Surrogate-model predictions for possibly hypothetical materials (not first-principles results).

* La2NI2F [Ibam]: ML-r2SCAN meta-GGA electronic permittivity by r2SCAN 4.9
* SrRaO2 [Pna2_1]: ML-r2SCAN meta-GGA electronic permittivity 3.5
* Cs4K4HfRuO8 [P-4]: ML-r2SCANh electronic permittivity 3.1
* RbLiSnS2 [C2/m]: ML-r2SCAN and r2SCAN+rVV10 electronic permittivity 4.7
* BiInGeO5 [C2/c]: ML-HSE06 hybrid DFT electronic permittivity 4.3
* Sn2Te3 [P-1]: ML-r2SCAN meta-GGA electronic permittivity 13
* MgPdF4 [Cmmm]: ML-r2SCAN meta-GGA electronic permittivity by r2SCAN 2.7
* SrNb2CoNiO8 [P-1]: ML-r2SCAN+U+rVV10 and HSE06 electronic permittivity 4.4
* LuMg2BPClO7 [Pna2_1]: ML-HSE06 hybrid DFT electronic permittivity 2.8
* copper zinc silicon sulfide [P4/nmm]: ML-r2SCAN meta-GGA electronic permittivity by r2SCAN 6.8
* BaSiAs2 [I-42d]: ML-r2SCAN and r2SCAN+rVV10 electronic permittivity 10
* LuNiSb [F-43m]: ML-HSE06 hybrid DFT electronic permittivity 16
* PbB2O4 [Pbcn]: ML-r2SCAN meta-GGA electronic permittivity by r2SCAN 3.5
* Rb2LiYbF6 [Fm-3m]: ML-r2SCAN and HSE06 electronic permittivity 2.1
* La3Cd3SbSi2O14 [P321]: ML-HSE06 hybrid DFT electronic permittivity 3.5
* Ba3Ge4Se [P6_3mc]: ML-r2SCANh electronic permittivity 8
* CaNb2SnSe12 [Pna2_1]: ML-HSE06 hybrid DFT electronic permittivity 7.9
* TlTa(PO4)2 [P-3m1]: ML-r2SCAN meta-GGA electronic permittivity 3.2
* GdCuOTe [P4/nmm]: ML-HSE06 hybrid DFT electronic permittivity 7.5
* ZnAlPS [Pna21]: ML-HSE06 hybrid DFT electronic permittivity 6.2
* Sr2ZrGeS5 [Cmc21]: ML-r2SCAN meta-GGA electronic permittivity 7.6
* BaSr2TeSe4 [P-1]: ML-HSE06 hybrid DFT electronic permittivity 6.2
* LuBi3O6 [P2/c]: ML-r2SCAN meta-GGA electronic permittivity 5.5
* MgGe4Te5 [R-3m]: ML-r2SCAN and r2SCAN+rVV10 electronic permittivity 30
* Mn4Ge8Se15O9 [Pcca]: ML-HSE06 hybrid DFT electronic permittivity 5.8
* RbNbO3 [P2/c]: ML-r2SCAN meta-GGA electronic permittivity by r2SCAN 3.4
* Mg5Zn4O9 [P1]: ML-r2SCAN meta-GGA electronic permittivity 3.3
* MgAs2Cl2 [P-3m1]: ML-r2SCANh electronic permittivity 4.7
* Mg4Ta2O9 [P-3c1]: ML-r2SCAN meta-GGA electronic permittivity 3.6
* TlAs(PO4)2 [P-3]: ML-r2SCAN meta-GGA electronic permittivity by r2SCAN 3.1
* C8H18N3OP [P-1]: ML-HSE06 hybrid DFT electronic permittivity 2.5
* YTa3O9 [P2_1/m]: ML-HSE06 hybrid DFT electronic permittivity 4.5